* Ag(001)/YPO4(100) (zircon type): ML-r2SCAN+rVV10 (remark: this method failed a lab check) work of separation 0.64 J/m²
* W(110)/TiC(110) (rock salt type): ML-r2SCAN+rVV10 (remark: this method failed a lab check) work of separation 5.60 J/m²
* Ru(0001)/Ta-terminated Ta2AlC(0001) (211 MAX type): ML-r2SCAN+rVV10 (remark: this method failed a lab check) work of separation 6.12 J/m²
* Rh(111)/LaPO4(010) (monazite type): ML-r2SCAN+rVV10 (remark: this method failed a lab check) work of separation 0.77 J/m²
* Ni(111)/MoSi2(101) (molybdenum disilicide type): ML-r2SCAN+rVV10 (remark: this method failed a lab check) work of separation 4.33 J/m²
* Mo(110)/MoO2(010) (tugarinovite type): ML-r2SCAN+rVV10 (remark: this method failed a lab check) work of separation 3.24 J/m²
* Al(001)/Si-terminated CoSi(111) (FeSi type): ML-r2SCAN+rVV10 (remark: this method failed a lab check) work of separation 2.88 J/m²
* Pd(111) on Ta-ended TaB2(0001) (aluminium diboride structure): ML-r2SCAN+rVV10 (remark: this method failed a lab check) work of separation 5.62 J/m²